Learned estimates of DFT results for known or invented materials.

We ran ML-r2SCAN+rVV10 on SrZrN2(10-14) grown on La2Zr2O7(110) (remark: this method failed a lab check) and found that its interface separation energy is 1.16 J m⁻².
When Gd2BiO2(001) grown on HfSe3(001) is calculated with ML-r2SCAN+rVV10 (remark: this method failed a lab check), the interface separation energy is 2.35 J m⁻².
We ran ML-r2SCAN+rVV10 on NaCl(100) grown on cubic Nd(100) (remark: this method failed a lab check) and found that its interface separation energy is 0.53 J m⁻².
When Ni3P(110) grown on rhombohedral CuAlO2(01-12) is calculated with ML-r2SCAN+rVV10 (remark: this method failed a lab check), the interface separation energy is 1.21 J m⁻².
When CuBSe2(110) grown on MoSe2(0001) is calculated with ML-r2SCAN+rVV10 (remark: this method failed a lab check), the interface separation energy is 0.26 J m⁻².
We ran ML-r2SCAN+rVV10 on Pm-3m TmIn3(100) on P3221 SiO2(01-11) (remark: this method failed a lab check) and found that its interface separation energy is 1.71 J m⁻².
We ran ML-r2SCAN+rVV10 on LaMg2(111) grown on LaBi(100) (remark: this method failed a lab check) and found that its interface separation energy is 1.25 J m⁻².
We ran ML-r2SCAN+rVV10 on Mo(110) grown on PtCoO2(0001) (remark: this method failed a lab check) and found that its interface separation energy is 6.81 J m⁻².
When AgScO2(0001) grown on SrMg2As2(0001) is calculated with ML-r2SCAN+rVV10 (remark: this method failed a lab check), the interface separation energy is 1.87 J m⁻².
When MoN(10-10) grown on PbS(100) is calculated with ML-r2SCAN+rVV10 (remark: this method failed a lab check), the interface separation energy is 1.39 J m⁻².
We ran ML-r2SCAN+rVV10 on Yb3Si5(10-10) grown on Ti2InN(0001) (remark: this method failed a lab check) and found that its interface separation energy is 3.78 J m⁻².
We ran ML-r2SCAN+rVV10 on ZrTe3(10-1) grown on ZnTe(110), fit 2 (remark: this method failed a lab check) and found that its interface separation energy is 0.23 J m⁻².
We ran ML-r2SCAN+rVV10 on P63mc CdS(11-20) on Fm-3m HfN(100) (remark: this method failed a lab check) and found that its interface separation energy is 1.38 J m⁻².
We ran ML-r2SCAN+rVV10 on LaInO3(100) grown on Mo2B(001) (remark: this method failed a lab check) and found that its interface separation energy is 3.09 J m⁻².
We ran ML-r2SCAN+rVV10 on KAs(010) grown on CdF2(110) (remark: this method failed a lab check) and found that its interface separation energy is 1.01 J m⁻².
We ran ML-r2SCAN+rVV10 on Rb2Se(111) grown on tetragonal ZrO2(101) (remark: this method failed a lab check) and found that its interface separation energy is 0.28 J m⁻².
When YScO3(100) grown on FeAs2(101) is calculated with ML-r2SCAN+rVV10 (remark: this method failed a lab check), the interface separation energy is 1.30 J m⁻².
When Fm-3m PbSe(100) on Pnnm FeAs2(101) is calculated with ML-r2SCAN+rVV10 (remark: this method failed a lab check), the interface separation energy is 0.97 J m⁻².
When Y2Si2O7(010) grown on Ba2ZnN2(101) is calculated with ML-r2SCAN+rVV10 (remark: this method failed a lab check), the interface separation energy is 1.86 J m⁻².
When In(101) grown on ZrH2(101) is calculated with ML-r2SCAN+rVV10 (remark: this method failed a lab check), the interface separation energy is 1.50 J m⁻².
When P4/mmm BaNb7O9(001) on F-43m TiCoSb(110) is calculated with ML-r2SCAN+rVV10 (remark: this method failed a lab check), the interface separation energy is 1.39 J m⁻².
When R-3m TlErS2(0001) on R-3m Sb2Te3(0001) is calculated with ML-r2SCAN+rVV10 (remark: this method failed a lab check), the interface separation energy is 0.21 J m⁻².
When cubic SrZrO3(110) grown on LaInO3(110) is calculated with ML-r2SCAN+rVV10 (remark: this method failed a lab check), the interface separation energy is 2.41 J m⁻².
We ran ML-r2SCAN+rVV10 on Ta5Si3(110) grown on Si3Ge(112) [diamond structure (110)] (remark: this method failed a lab check) and found that its interface separation energy is 3.56 J m⁻².